Estimates, from a fitted model

For each compound: ML-estimated direct gap [eV]; ML-estimated band gap energy [eV]
Rb2Fe3Se4, 1.09, 0.84
BaErCuO3, 3.53, 3.22
AgIn0.96Sn0.04O2, 2.94, 2.91
Co2 O4 Yb1, 1.81, 1.84
In6 Pb1 S10, 2.42, 1.83
CsRhCl4, 2.61, 1.93
As1 Cu1 Mo2 S8, 1.49, 1.30
Cr1 Fe1 K1 Nd1 O6, 1.84, 1.22
Mn0.02MoSe1.97S0.03, 1.35, 1.45
Ag1 Bi1 Br6 Rb2, 2.64, 2.10
Ag4 Ba2 O21 P6 Sn1, 4.32, 3.54
Ga0.0883Au0.0077B0.882Sn0.022, 1.87, 1.71
Si0.0912Al0.0048Ge0.882Sn0.022, 0.85, 0.71
Be6 In6 S17 Sn1, 3.07, 2.77
Ni1 P3 Si3, 1.30, 1.14
Ge0.6Sn0.4S, 1.45, 1.37
Br1 Hf10 N13, 2.49, 2.57
Al1 Li2 O7 P1 Ti1, 5.06, 4.13
Rh1.97Al0.03O3, 1.43, 1.65
Fe2 S4 Yb1 (R-3m), 0.81, 0.57
Ba1 Cs1 Sb1 Se4, 2.11, 1.97
Ni0.93Cr0.07WO4, 2.84, 2.83
In2 S3 Te1 Tl2, 1.94, 1.91
Cd1 F6 Tl4, 4.78, 3.90